Estimates, from a fitted model

# ML-estimated band gap [electronvolts]; ML-estimated formation enthalpy [eV/atom]
K0.8YbCu0.2S2 (R-3m, no. 166), 2.20 -1.92
In3AsS0.18Se2.82, 1.29 -0.56
Ga0.938In0.062As0.17Sb0.83, 0.63 -0.23
Bi2S2Se, 0.56 -0.32
ScTbSe4, 0.80 -1.66
NiAsSe3, 0.89 -0.26
SrP0.92Ta0.08Se3, 2.33 -1.12
ScCu0.98Mn0.02Ca0.03O2, 3.88 -2.67
Zr2SrKO6, 5.01 -3.43
Cr0.8Rh1.2O3, 1.85 -1.54
Hg0.89Zn0.11Te, 0.14 -0.19
ClCs0.6Rb0.4, 8.05 -2.27
Ag6PS4SeBr, 1.81 -0.26
Cu0.5Sn1.75Si0.25S4Ge0.75, 1.63 -0.47
PdNCl, 1.56 -0.05
Ba3Se4, 1.75 -1.98
In2Ba2Te5, 1.37 -1.14
Ba3.6Hg0.4S3Cl4, 2.98 -2.32
Nd16B4Br23, 0.99 -1.78
ScSr2O3F, 5.62 -3.66
AlGdSr2Te5, 1.53 -1.47
Cu2ZnSn0.16Ge0.84S4 (I-4), 2.02 -0.59
Ir0.58Rh0.3564I0.0036Se2, 0.70 -0.44
Cu2MgGe0.7Sn0.3Se4 (I-42m, no. 121), 1.43 -0.59
ZnAlCsS3, 4.23 -1.42
C0.98Ga0.02, 3.14 0.06
GaAgSe0.33S1.67, 2.45 -0.61
Mg0.27Mn0.73SiN2, 3.74 -1.13
Hg0.2Cd0.8S, 1.84 -0.66
ZnS0.1Se0.9, 2.65 -0.88
Ag5.54Na0.46PS5Br, 2.26 -0.34
Pb2Cd5O9, 1.83 -1.21